Predictions of a model fitted to DFT (not first-principles results).

[ML-DFT-r2SCAN] Zn4Be3Si3O12Te (space group P-43n): Debye characteristic temperature from the first moment of the phonon spectrum = 915 K
[ML-r2SCAN+U+rVV10] tetragonal Fr₃MgI₅ (space group I4/mcm, No. 140): Debye characteristic temperature from the first moment of the phonon spectrum = 152 K
[ML-DFT-r2SCAN] rhombohedral GdTaC₂ (space group R-3m, No. 166): Debye characteristic temperature from the first moment of the phonon spectrum = 634 K
[ML-DFT-r2SCAN] monoclinic Ga₂HgIn₂S₅ (space group Cm, No. 8): Debye characteristic temperature from the first moment of the phonon spectrum = 351 K
[ML-r2SCAN+U] monoclinic LiCrTe₂O₈ (space group C2/c, No. 15): Debye characteristic temperature from the first moment of the phonon spectrum = 776 K
[ML-r2SCAN+rVV10] ZrBr3 (space group C2/m): Debye characteristic temperature from the first moment of the phonon spectrum = 249 K
[ML-r2SCAN+U] monoclinic Ba₃Sn₂MoO₉ (space group C2/m, No. 12): Debye characteristic temperature from the first moment of the phonon spectrum = 563 K
[ML-r2SCAN+U] orthorhombic Nb₂Te₃O₁₁ (space group P2₁2₁2, No. 18): Debye characteristic temperature from the first moment of the phonon spectrum = 678 K
[ML-r2SCAN+U] monoclinic RaSr₂FeCoO₆ (space group Cc, No. 9): Debye characteristic temperature from the first moment of the phonon spectrum = 524 K
[ML-DFT-r2SCAN] hexagonal HfFeSn (space group P-62m, No. 189): Debye characteristic temperature from the first moment of the phonon spectrum = 285 K
[ML-r2SCAN+rVV10] VS4 (space group C2/c): Debye characteristic temperature from the first moment of the phonon spectrum = 519 K
[ML-r2SCAN+rVV10] triclinic C₂₄H₄₀O₆ (space group P-1, No. 2): Debye characteristic temperature from the first moment of the phonon spectrum = 2153 K
[ML-DFT-r2SCAN] Cu3Mo2O9 (space group Pnma): Debye characteristic temperature from the first moment of the phonon spectrum = 701 K
[ML-r2SCAN+U] trigonal FrCr(SeO₄)₂ (space group P-3, No. 147): Debye characteristic temperature from the first moment of the phonon spectrum = 751 K
[ML-r2SCAN+rVV10] triclinic BiTe (bismuth monotelluride) (space group P-1, No. 2): Debye characteristic temperature from the first moment of the phonon spectrum = 150 K
[ML-DFT-r2SCAN] trigonal Ac₂ScV₃CrGaO₁₅ (space group P3m1, No. 156): Debye characteristic temperature from the first moment of the phonon spectrum = 722 K
[ML-DFT-r2SCAN] rhombohedral La₂(CN₂)₃ (space group R-3c, No. 167): Debye characteristic temperature from the first moment of the phonon spectrum = 1058 K
[ML-DFT-r2SCAN] Ge6IrAuSe2S7 (space group P63/mmc): Debye characteristic temperature from the first moment of the phonon spectrum = 376 K
[ML-DFT-r2SCAN] triclinic C₇H₁₂ClNO₃S (space group P-1, No. 2): Debye characteristic temperature from the first moment of the phonon spectrum = 2153 K
[ML-r2SCAN+U] TiPb2Se2O9 (space group Pm): Debye characteristic temperature from the first moment of the phonon spectrum = 644 K
[ML-DFT-r2SCAN] orthorhombic Y₄Zr₅Ru₆O₂₈ (space group Pbcn, No. 60): Debye characteristic temperature from the first moment of the phonon spectrum = 695 K
[ML-DFT-r2SCAN] monoclinic Ca₅Y₂O₈ (space group C2/m, No. 12): Debye characteristic temperature from the first moment of the phonon spectrum = 570 K
[ML-r2SCAN+U] hexagonal MnRhTiO₆ (space group P6₃mc, No. 186): Debye characteristic temperature from the first moment of the phonon spectrum = 758 K
[ML-r2SCAN+rVV10] orthorhombic SrBe₄Hg₃Te₈ (space group Pna2₁, No. 33): Debye characteristic temperature from the first moment of the phonon spectrum = 327 K